Learned estimates of DFT results for possibly hypothetical materials:

## Ga2Ni13Y4Zn3 (P6_3/mmc, No. 194)
ML-r2SCAN results
transverse sound speed: 2.81 km/s

## (100) Ge4Rh2S6Sn surface (Pbca, No. 61)
ML-r2SCAN results
predicted gap at face: 0.40 eV

## Ge2S5Tl2 (C2/c, No. 15), absolute temperature 300 K
ML-r²SCAN+rVV10 results
four phonon percent of heat carrying phonons scattering: 20.2

## Ga3W (Pm-3m, No. 221)
ML-r2SCAN results
colour CIELAB (L*): 75.3

## CsH (P1)
ML-r²SCAN+rVV10 results
mean phonon frequency: 293 cm-1

## LaNa3Te6Y2 (C2/m, No. 12)
ML-r²SCAN+rVV10 results
hole density of states mass: 1.15 m_e

## SrW5Si3 (P4/nmm)
ML-r2SCAN results
lowest plasma frequency: 1.45 eV

## amorphous 35TiO2-32.8ZrO2-13B2O3-19.2SiO2 (mol%)
ML-r²SCAN with HSE06's shift results
remark: a learned potential made the glass; this method failed a lab check
refractive index at 633 nm: 1.981